Surrogate-model predictions

Within ML-estimated r2SCAN, interstitial Pd [+1] in zinc-blende CdTe is found to have a long-range migration barrier of 0.28 eV.

P on O moving with a neighbouring V_O with charge -1 in Al2O3 (θ-phase) was studied in ML-r2SCAN, where its hopping barrier for long-range diffusion equals 4.31 eV.

One Mn atom in place of a host Zr atom immediately neighbouring the Ti-on-Hf substitution in Hf0.5Zr0.5O2 in hafnia's polar orthorhombic form, with Hf and Zr in alternate (001) planes was studied in estimated HSE06, where its stabilization energy of the pair in Mn_Zr(+2) + Ti_Hf(0) → Mn_Zr–Ti_Hf(+2) equals 0.25 eV.

Within ML-predicted HSE06, the Co_i-Li_i pair in wurtzite GaN is found to have a binding energy (positive if they attract) (Fermi level at mid-gap) of -0.27 eV.

A complex of Te in place of one O atom and a Ti_Hf substitution in monoclinic HfO2 (space group P21/c) was studied in ML-estimated HSE06, where its charge-conserving binding energy for Te_O(+2) + Ti_Hf(0) → Te_O–Ti_Hf(+2) equals 1.2 eV.

Be on Si's site next to interstitial Na in α-quartz SiO2 was studied in estimated HSE06, where its binding energy with the Fermi level at the conduction band's bottom equals 0.87 eV.

Within ML-estimated HSE06, substitutional scandium on the boron sublattice next to a nitrogen atom at an interstitial site in bulk hexagonal BN is found to have a binding energy of the complex formed via Sc_B(0) + N_i(-2) → Sc_B–N_i(-2) of 1.94 eV.

Y replacing a Zr atom beside substitutional Mg on the Zr sublattice in monoclinic ZrO2 was studied in ML-HSE06, where its binding energy (positive if they attract) (Mg_Zr(+1) + Y_Zr(0) → Mg_Zr–Y_Zr(+1)) equals 0.9 eV.

The first-neighbour pair formed by a single O interstitial and Lu occupying one In site in bixbyite In2O3 was studied in ML-predicted HSE06, where its binding energy (positive if they attract) (Lu_In(0) + O_i(+2) → Lu_In–O_i(+2)) equals 0.41 eV.

A nearest-neighbor pair of a Li interstitial and Te in place of one Si atom in diamond cubic Si was studied in estimated HSE06, where its binding energy of the +3 complex equals -0.74 eV.

O_As with a neighbouring V_As in charge state 0 in AlAs (zinc-blende) was studied in ML-HSE06, where its hopping barrier for long-range diffusion equals 2.67 eV.

Within ML-estimated HSE06, a nearest-neighbor pair of Si at an O site and a C atom occupying a Ga site in β-Ga2O3 (space group C2/m) (remark: shallow levels aren't counted) is found to have a transition level above valence band (+6/+5) of 0.29 eV.